Crystal & Symmetry & Method & Spin splitting ΔE_VB [meV] \\
\hline
Sr3In4Si3Hg3S18 & Pmm2 & ML-r²SCAN with spin–orbit coupling & 0.02 \\